Estimates for ideal, clean interfaces

Task: estimate the ML-predicted r2SCAN+rVV10 result for NaNO₃(112̄0) covered by Mg(101̄1) (remark: this method failed a lab check: work of separation).
Answer: work of separation 1.3 J/m²

Task: estimate the ML-predicted r2SCAN+rVV10 result for VNi₃(001) covered by HfIr₃(100).
Answer: work of separation 6.3 J/m²

Q: What does ML-predicted r2SCAN+rVV10 give for F-43m ThNiSn(110) on I-42d ZnSiAs2(110)?
A: The work of separation is 1.7 J/m².

Q: What does ML-predicted r2SCAN+rVV10 give for Tm₂O₂S(0001) covered by Pt₃Ge(101) (remark: this method failed a lab check: work of separation)?
A: The work of separation is 1.3 J/m².

Task: estimate the ML-predicted r2SCAN+rVV10 result for TiRe(100) covered by HfRu(111).
Answer: work of separation 5.2 J/m²

Q: What does ML-predicted r2SCAN+rVV10 give for Fm-3m PtIn2(110) on P-6m2 WN(10-10)?
A: The work of separation is 1.1 J/m².

Q: What does ML-predicted r2SCAN+rVV10 give for Pmc21 AlGaN2(110) [wurtzite (10-10)] on P63/m Ba4Ta2O9(0001)?
A: The work of separation is 1.4 J/m².

Q: What does ML-predicted r2SCAN+rVV10 give for the Li(110)/lithium niobate-structured LiTaO₃(112̄0) interface (remark: this method failed a lab check: a work of adhesion's change between two substrates)?
A: The work of separation is 1.6 J/m².

Q: What does ML-predicted r2SCAN+rVV10 give for Pm-3m FeNi3(100) on P42/mnm GeO2(100) (remark: this method failed a lab check: work of separation)?
A: The work of separation is 2 J/m².

Q: What does ML-predicted r2SCAN+rVV10 give for Fe(100) covered by WSi₂(101)?
A: The work of separation is 4.3 J/m².

Q: What does ML-predicted r2SCAN+rVV10 give for LuPO₄(110) covered by LaSb(100) (remark: this method failed a lab check: work of separation)?
A: The work of separation is 0.5 J/m².

Q: What does ML-predicted r2SCAN+rVV10 give for CoGe(110) covered by ScAs(100)?
A: The work of separation is 2 J/m².